Estimates for ideal, clean interfaces

| Compound | Theory | Remark | Ideal work of separation [J m-2] |
|---|---|---|---|
| cubic Au(110)/hexagonal Er(10-10) stack | surrogate r2SCAN+rVV10 | - | 3.71 |
| P42/mnm MgF2(100) on Cmc21 Bi2SiO5(110) | surrogate r2SCAN+rVV10 | - | 0.2 |
| trigonal La2O2Se(01-11)/orthorhombic Sr2Ge(001) stack | surrogate r2SCAN+rVV10 | - | 0.68 |
| cubic Fe(110)/orthorhombic PdSi(011) stack | surrogate r2SCAN+rVV10 | - | 3.34 |
| cubic Th(111)/hexagonal WB2(0001) stack | surrogate r2SCAN+rVV10 | - | 3.84 |
| rhombohedral PtCoO2(0001)/cubic PbS(100) stack | surrogate r2SCAN+rVV10 | this method failed a lab check: work of separation | 3.13 |
| P63/mmc Mg(10-10) on P4/mmm MnIr(101) | surrogate r2SCAN+rVV10 | - | 2.69 |
| orthorhombic MoGe2(101)/orthorhombic AgCd2GaS4(110) stack | surrogate r2SCAN+rVV10 | this method failed a lab check: work of separation | 1.33 |
| hexagonal YSi2(10-10)/trigonal MgBe2N2(10-11) stack | surrogate r2SCAN+rVV10 | this method failed a lab check: work of separation | 0.69 |
| Pm-3m TiTc(100) on I-42d CuGaSe2(110) | surrogate r2SCAN+rVV10 | this method failed a lab check: work of separation | 2.82 |
| cubic Pd(110)/orthorhombic LaRhO3(001) stack | surrogate r2SCAN+rVV10 | this method failed a lab check: work of separation | 2.18 |
| Ir(111) in contact with NaCl(110) | surrogate r2SCAN+rVV10 | this method failed a lab check: a work of adhesion's change between two substrates | 0.61 |
| cubic ZrMo2(110)/cubic KF(100) stack | surrogate r2SCAN+rVV10 | this method failed a lab check: work of separation | 0.68 |
| cubic ZrOS(110)/tetragonal Cu2HgGeS4(001) stack | surrogate r2SCAN+rVV10 | - | 0.57 |
| Fm-3m InTe(111) on P63mc CdSe(0001)B | surrogate r2SCAN+rVV10 | this method failed a lab check: work of separation | 0.68 |
| tetragonal TaP(103)/cubic C(100) stack | surrogate r2SCAN+rVV10 | this method failed a lab check: work of separation | 2.75 |
| orthorhombic IrSi(011)/orthorhombic LiC(011) stack | surrogate r2SCAN+rVV10 | this method failed a lab check: work of separation | 1.48 |
| TiO2(101) (P42/mnm)/trigonal SrSb2O6(10-11) stack | surrogate r2SCAN+rVV10 | - | 1.27 |
| Fd-3m La2Zr2O7(110) on Pm-3m Na3OCl(110) | surrogate r2SCAN+rVV10 | - | 0.89 |
| orthorhombic BaPd(111)/cubic HfRu(110) stack | surrogate r2SCAN+rVV10 | - | 2.22 |
| tetragonal NbIr(101)/hexagonal NbGe2(0001) stack | surrogate r2SCAN+rVV10 | - | 4.39 |
| hexagonal Cd(10-11)/cubic CsAu(110) stack | surrogate r2SCAN+rVV10 | this method failed a lab check: work of separation | 0.78 |
| rhombohedral Al2O3(0001)/rhombohedral NaRhO2(10-14) stack | surrogate r2SCAN+rVV10 | - | 1.46 |
| cubic NdCd(111)/trigonal Hf2N2S(0001) stack | surrogate r2SCAN+rVV10 | this method failed a lab check: work of separation | 1.71 |